Output of a DFT surrogate for real and hypothetical materials

With ML-r2SCAN with HSE06's shift, we obtain for Si-Y-Al-O-N glass (cation ratio Si:Y:Al = 66:18:16, N/(N+O) = 0.5) (remark: a learned potential made the glass; this method failed a lab check) a predicted optical band gap (Tauc) of 4.7 eV.
With ML-r2SCAN with HSE06's shift, we obtain for Al-Hf-Si-O-N glass (cation ratio Al:Hf:Si = 58:33:9, N/(N+O) = 0.25) (remark: a learned potential made the glass; this method failed a lab check) a predicted optical band gap (Tauc) of 4.4 eV.
With ML-r2SCAN with HSE06's shift, we obtain for AlScTaOx glass (Al:Sc:Ta = 85:9:6) (remark: a learned potential made the glass; this method failed a lab check) a predicted optical band gap (Tauc) of 5.5 eV.
With ML-r2SCAN with HSE06's shift, we obtain for Sn0.44In0.28Mg0.17Al0.11Ox glass (remark: a learned potential made the glass; this method failed a lab check) a predicted optical band gap (Tauc) of 2.6 eV.
With ML-r2SCAN with HSE06's shift, we obtain for La0.61Sc0.33Hf0.06Ox glass (remark: a learned potential made the glass; this method failed a lab check) a predicted optical band gap (Tauc) of 5.2 eV.
With ML-r2SCAN with HSE06's shift, we obtain for Ta0.53P0.28Ca0.14Y0.05Ox glass (remark: a learned potential made the glass; this method failed a lab check) a predicted optical band gap (Tauc) of 4.9 eV.
With ML-r2SCAN with HSE06's shift, we obtain for amorphous Zn65B21Ca14 oxide (remark: a learned potential made the glass; this method failed a lab check) a predicted optical band gap (Tauc) of 3.2 eV.
Calculations on Si-Bi-Y-O-N glass (cation ratio Si:Bi:Y = 78:13:9, N/(N+O) = 0.66) with ML-r2SCAN with HSE06's shift (remark: a learned potential made the glass; this method failed a lab check) yield a predicted optical band gap (Tauc) of 3.8 eV.
Calculations on amorphous Pt53Si38Nb9 oxide with ML-r2SCAN with HSE06's shift (remark: a learned potential made the glass; this method failed a lab check) yield a predicted optical band gap (Tauc) of 3.9 eV.
Calculations on amorphous B50Fe21Ti19Al10 oxide with ML-r2SCAN with HSE06's shift (remark: a learned potential made the glass; this method failed a lab check) yield a predicted optical band gap (Tauc) of 4.3 eV.
With ML-r2SCAN with HSE06's shift, we obtain for Ge–Te–Se–S glass (26 at.% Ge, 14 at.% Te, 56 at.% Se and 4 at.% S) (remark: a learned potential made the glass; this method failed a lab check) a predicted optical band gap (Tauc) of 1.4 eV.
Calculations on amorphous As9Te64Se27 with ML-r2SCAN with HSE06's shift (remark: a learned potential made the glass; this method failed a lab check) yield a predicted optical band gap (Tauc) of 0.6 eV.
Calculations on amorphous Ir52Ta48 oxide with ML-r2SCAN with HSE06's shift (remark: a learned potential made the glass; this method failed a lab check) yield a predicted optical band gap (Tauc) of 4.0 eV.
Calculations on amorphous Ge27As24Te49 with ML-r2SCAN with HSE06's shift (remark: a learned potential made the glass; this method failed a lab check) yield a predicted optical band gap (Tauc) of 0.6 eV.
With ML-r2SCAN with HSE06's shift, we obtain for Ga–Ge–Se glass (8 at.% Ga, 17 at.% Ge and 75 at.% Se) (remark: a learned potential made the glass; this method failed a lab check) a predicted optical band gap (Tauc) of 1.6 eV.
Calculations on SiBAlOx glass (Si:B:Al = 76:14:10) with ML-r2SCAN with HSE06's shift (remark: a learned potential made the glass; this method failed a lab check) yield a predicted optical band gap (Tauc) of 7.6 eV.
Calculations on amorphous B53Si24Zr23 oxide with ML-r2SCAN with HSE06's shift (remark: a learned potential made the glass; this method failed a lab check) yield a predicted optical band gap (Tauc) of 5.9 eV.
Calculations on Si-B-O-N glass (cation ratio Si:B = 72:28, N/(N+O) = 0.08) with ML-r2SCAN with HSE06's shift (remark: a learned potential made the glass; this method failed a lab check) yield a predicted optical band gap (Tauc) of 6.7 eV.
Calculations on Si0.51Al0.33Y0.16Ox glass with ML-r2SCAN with HSE06's shift (remark: a learned potential made the glass; this method failed a lab check) yield a predicted optical band gap (Tauc) of 6.5 eV.
With ML-r2SCAN with HSE06's shift, we obtain for Ge–P–Te–S glass (19 at.% Ge, 44 at.% P, 18 at.% Te and 19 at.% S) (remark: a learned potential made the glass; this method failed a lab check) a predicted optical band gap (Tauc) of 0.9 eV.
Calculations on amorphous Fe72Nb28 oxide with ML-r2SCAN with HSE06's shift (remark: a learned potential made the glass; this method failed a lab check) yield a predicted optical band gap (Tauc) of 3.9 eV.
With ML-r2SCAN with HSE06's shift, we obtain for Si0.55Al0.29Y0.09Ge0.07Ox glass (remark: a learned potential made the glass; this method failed a lab check) a predicted optical band gap (Tauc) of 6.1 eV.
Calculations on amorphous Se53Hf47 oxide with ML-r2SCAN with HSE06's shift (remark: a learned potential made the glass; this method failed a lab check) yield a predicted optical band gap (Tauc) of 4.7 eV.
Calculations on ZrAlScOx glass (Zr:Al:Sc = 87:9:4) with ML-r2SCAN with HSE06's shift (remark: a learned potential made the glass; this method failed a lab check) yield a predicted optical band gap (Tauc) of 5.1 eV.
With ML-r2SCAN with HSE06's shift, we obtain for amorphous Ge20Sn6Te74 (remark: a learned potential made the glass; this method failed a lab check) a predicted optical band gap (Tauc) of 0.4 eV.
With ML-r2SCAN with HSE06's shift, we obtain for Si–Sb–Te–S glass (56 at.% Si, 1 at.% Sb, 36 at.% Te and 7 at.% S) (remark: a learned potential made the glass; this method failed a lab check) a predicted optical band gap (Tauc) of 1.2 eV.
With ML-r2SCAN with HSE06's shift, we obtain for B-Al-O-N glass (cation ratio B:Al = 53:47, N/(N+O) = 0.29) (remark: a learned potential made the glass; this method failed a lab check) a predicted optical band gap (Tauc) of 5.3 eV.
With ML-r2SCAN with HSE06's shift, we obtain for amorphous Ga80N20 oxide (remark: a learned potential made the glass; this method failed a lab check) a predicted optical band gap (Tauc) of 3.9 eV.
Calculations on amorphous La49Sr26Ni21Hf4 oxide with ML-r2SCAN with HSE06's shift (remark: a learned potential made the glass; this method failed a lab check) yield a predicted optical band gap (Tauc) of 4.2 eV.
With ML-r2SCAN with HSE06's shift, we obtain for Y0.56Nb0.21Al0.17La0.06Ox glass (remark: a learned potential made the glass; this method failed a lab check) a predicted optical band gap (Tauc) of 4.6 eV.
Calculations on amorphous Al72B18Ge10 oxide with ML-r2SCAN with HSE06's shift (remark: a learned potential made the glass; this method failed a lab check) yield a predicted optical band gap (Tauc) of 5.2 eV.
Calculations on ZrSiTiOx glass (Zr:Si:Ti = 37:36:27) with ML-r2SCAN with HSE06's shift (remark: a learned potential made the glass; this method failed a lab check) yield a predicted optical band gap (Tauc) of 4.5 eV.